# Predictions of a model fitted to DFT for possibly hypothetical materials (not calculations)

Within ML-DFT (PBEsol), Ta3Mo in Immm is found to have a resistivity at 300 K of 11.2 μΩ cm.
MgMo₃C₃ in Pm3̄m, #221 was studied in ML-PBEsol+SOC, where its resistivity at 300 K equals 40.8 μΩ cm.
Within ML-PBEsol+SOC, VPt3 in Pmmn is found to have a resistivity at 300 K of 50 μΩ cm.
Within ML-DFT (PBEsol), Mn₆IrO₅ in C2/m, #12 is found to have a resistivity at 300 K of 64 μΩ cm.
RbAl₅Sb₃ in Cmcm, #63 was studied in ML-r2SCAN meta-GGA, where its resistivity at 300 K equals 61 μΩ cm.
NaCa₄In₃ in R3̄m, #166 was studied in ML-r2SCAN meta-GGA, where its resistivity at 300 K equals 39.9 μΩ cm.
YFeSi₂ in Cmcm, #63 was studied in ML-DFT (PBEsol), where its resistivity at 300 K equals 43.8 μΩ cm.
ScMnGaAu₆ in I4/m, #87 was studied in ML-DFT (PBEsol), where its resistivity at 300 K equals 17.7 μΩ cm.
Within ML-r2SCAN meta-GGA, Sr4Ga6Sb4Ir3 in Pm is found to have a resistivity at 300 K of 75 μΩ cm.
Within ML-r2SCAN meta-GGA, CaFeC in P42/nnm is found to have a resistivity at 300 K of 32.9 μΩ cm.
Within ML-PBEsol+SOC, SrLiSb₂ in P4/nmm, #129 is found to have a resistivity at 300 K of 38.4 μΩ cm.
Within ML-r2SCAN meta-GGA, Li₃Mg₄GaN₁₅ in P4/mmm, #123 is found to have a resistivity at 300 K of 45.6 μΩ cm.
Within ML-PBEsol+SOC, V3Os4Al in Im-3m is found to have a resistivity at 300 K of 31.7 μΩ cm.
Bi₃S₄ in R3̄m, #166 was studied in ML-PBEsol+SOC, where its resistivity at 300 K equals 98 μΩ cm.
Re9W10N11 in Pmn21 was studied in ML-r2SCAN meta-GGA, where its resistivity at 300 K equals 29.3 μΩ cm.
MoZr₂N₂ in R3̄m, #166 was studied in ML-r2SCAN meta-GGA, where its resistivity at 300 K equals 23.6 μΩ cm.
CaCd₂ in P6₃/m, #176 was studied in ML-r2SCAN meta-GGA, where its resistivity at 300 K equals 25.1 μΩ cm.
Within ML-r2SCAN meta-GGA, TiSi in Cmcm, #63 is found to have a resistivity at 300 K of 17.9 μΩ cm.
TiRhBe2 in Fm-3m was studied in ML-DFT (PBEsol), where its resistivity at 300 K equals 26.9 μΩ cm.
K₂Sn₅F in P3̄m1, #164 was studied in ML-r2SCAN meta-GGA, where its resistivity at 300 K equals 61 μΩ cm.
Y₁₂Cu₂Sb₅As₃ in Fmmm, #69 was studied in ML-DFT (PBEsol), where its resistivity at 300 K equals 98 μΩ cm.
Within ML-r2SCAN meta-GGA, LiCa₆MgSi₃Pt₉ in R3, #146 is found to have a resistivity at 300 K of 41.1 μΩ cm.
Within ML-r2SCAN meta-GGA, Y₃Zn₅ in Fdd2, #43 is found to have a resistivity at 300 K of 92 μΩ cm.
FeNi₁₂Sb₃ in Pm, #6 was studied in ML-DFT (PBEsol), where its resistivity at 300 K equals 42.3 μΩ cm.
Mg₅Si in R3̄m, #166 was studied in ML-PBEsol+SOC, where its resistivity at 300 K equals 10.3 μΩ cm.
Nb₃In₂ in P4/mbm, #127 was studied in ML-r2SCAN meta-GGA, where its resistivity at 300 K equals 32.1 μΩ cm.
Si₅Ge₃N in P4₂/mmc, #131 was studied in ML-r2SCAN meta-GGA, where its resistivity at 300 K equals 47 μΩ cm.
Within ML-r2SCAN meta-GGA, Sc₃Mn₃Pd₈C₃N₇ in Pmmn, #59 is found to have a resistivity at 300 K of 53 μΩ cm.
FeIr₇ in P4/mmm, #123 was studied in ML-r2SCAN meta-GGA, where its resistivity at 300 K equals 15.4 μΩ cm.
Within ML-r2SCAN meta-GGA, PaBe₁₃ in I4/mmm, #139 is found to have a resistivity at 300 K of 16.2 μΩ cm.
CeNi2Zn in P63/mmc was studied in ML-r2SCAN meta-GGA, where its resistivity at 300 K equals 40.2 μΩ cm.
SmPdSb₂ in P4/nmm, #129 was studied in ML-r2SCAN meta-GGA, where its resistivity at 300 K equals 54 μΩ cm.